Surrogate-model predictions

| compound | theory | remark | work of separation [J/m²] |
|---|---|---|---|
| Pm-3m ScPt3(100) on Cmcm ScGe2(010) | estimated r2SCAN+rVV10 | - | 4.14 |
| film of Ti$_{3}$AlC(100) [Pm$\bar{3}$m] on HfW$_{2}$(100) [Fd$\bar{3}$m] | estimated r2SCAN+rVV10 | - | 4.21 |
| film of Gd$_{3}$BiO$_{3}$(100) [C2/m] on ZnSe(110) [F$\bar{4}$3m] | estimated r2SCAN+rVV10 | - | 0.99 |
| film of ZnSe(111)A [F$\bar{4}$3m] on La$_{2}$O$_{2}$S(0001) [P$\bar{3}$m1] | estimated r2SCAN+rVV10 | - | 0.89 |
| film of YIr$_{2}$(110) [Fd$\bar{3}$m] on Cu$_{3}$VS$_{4}$(110) [P$\bar{4}$3m] | estimated r2SCAN+rVV10 | this method failed a lab check: work of separation | 2.57 |
| Pm-3m RuAl(100) on Ibam SiS2(010) | estimated r2SCAN+rVV10 | this method failed a lab check: work of separation | 2.92 |
| film of LiPd(0001) [P$\bar{6}$m2] on ZrPtGe(100) [Pnma] | estimated r2SCAN+rVV10 | - | 3.73 |
| P63/mcm Hf5Ge3(0001) on P-3m1 Nd2O3(0001) | estimated r2SCAN+rVV10 | this method failed a lab check: work of separation | 1.91 |
| film of Bi(01$\bar{1}$2) [R$\bar{3}$m] on Mn$_{2}$Au(001) [I4/mmm] | estimated r2SCAN+rVV10 | - | 2.22 |
| Ir(001) on HfGeO4(112) (scheelite structure) | estimated r2SCAN+rVV10 | this method failed a lab check: a work of adhesion's change between two substrates | 2.13 |
| film of TaMoN(001) [P4/nmm] on TaON(100) [P2$_{1}$/c] | estimated r2SCAN+rVV10 | this method failed a lab check: work of separation | 1.56 |
| film of Mg$_{2}$NF(001) [I4$_{1}$/amd] on NaBr(100) [Fm$\bar{3}$m] | estimated r2SCAN+rVV10 | - | 0.63 |
| Rh(111) on MoSi$_{2}$(110) | estimated r2SCAN+rVV10 | this method has passed no lab check, and failed one on pairs that react | 4.76 |
| film of NiGe(001) [Pnma] on ZrSe$_{3}$(001) [P2$_{1}$/m] | estimated r2SCAN+rVV10 | this method failed a lab check: work of separation | 0.68 |
| film of Pd$_{4}$Se(110) [P$\bar{4}$2$_{1}$c] on HoHg(100) [Pm$\bar{3}$m] | estimated r2SCAN+rVV10 | - | 4.28 |
| R-3m YOF(0001) on P42/mnm ZnF2(110) | estimated r2SCAN+rVV10 | - | 0.54 |
| Im-3m K(100) on I4/mcm Fe2B(211) | estimated r2SCAN+rVV10 | - | 1.14 |
| film of La$_{2}$O$_{2}$Se(0001) [P$\bar{3}$m1] on Mg$_{3}$Sb$_{2}$(10$\bar{1}$1) [P$\bar{3}$m1] | estimated r2SCAN+rVV10 | - | 0.71 |
| film of TiGe$_{2}$(111) [Fddd] on Ta$_{3}$B$_{2}$(100) [P4/mbm] | estimated r2SCAN+rVV10 | - | 3.85 |
| P63/mcm Ti5Si3(10-10) on C2/m AlNbO4(110) | estimated r2SCAN+rVV10 | this method failed a lab check: work of separation | 2.54 |
| K(110) on VN(110) | estimated r2SCAN+rVV10 | this method has passed no lab check, and failed one on pairs that react | 1.12 |
| film of YSi$_{2}$(10$\bar{1}$0) [P6/mmm] on Zr$_{3}$Te(101) [I$\bar{4}$] | estimated r2SCAN+rVV10 | - | 2.51 |
| Pnma TiSi(210) on Fm-3m Xe(100) | estimated r2SCAN+rVV10 | this method failed a lab check: work of separation | 0.19 |
| film of CaMg$_{2}$N$_{2}$(0001) [P$\bar{3}$m1] on InSe(0001) [P6$_{3}$/mmc] | estimated r2SCAN+rVV10 | - | 0.42 |